| formula | symmetry | method | formation energy [eV/atom] |
|---|---|---|---|
| LaScSe2 | Pnma, No. 62 | ML-GGA-PBEsol | -1.80 |
| NdLu3Ag4Se8 | C2, No. 5 | ML-r²SCANh | -1.44 |
| Nb2OsO6 | P6_3/mmc, No. 194 | ML-r²SCAN | -2.21 |
| CsTlGe2F6 | C2/c | ML-r²SCAN | -2.36 |
| PbBe3ScAlO7 | Cmc2_1, No. 36 | ML-r²SCAN | -2.90 |
| RbKZnSi | P2_1/m, No. 11 | ML-r²SCAN | -0.09 |
| Ba2Pt3AlSn4 | P-4m2, No. 115 | ML-r²SCAN | -0.79 |
| Ba2O(O2) | I4_1/amd, No. 141 | ML-r²SCAN | -2.32 |